At the ML-r2SCAN+D3 level, amorphous GaSiTeS (atomic ratio Ga:Si:Te:S = 14:5:61:20) (remark: a learned potential made the glass) shows an estimated gap without tail states of 1.05 eV.
At the ML-r²SCAN level, Mg6Ag6Sn4GeRh6 (I-4m2) shows a bulk modulus B0 of 113 GPa.
According to ML-r2SCAN+rVV10 with HSE06 band edges, P-3m1 ZrTe2(0001) on R-3m NaHoS2(10-14) (remark: this method failed a lab check; 4f levels left out) has a Schottky barrier Φn of 2.34 eV.
At the ML-r²SCAN level, RuMnZr2 (Fm-3m) shows a shear modulus of 50 GPa.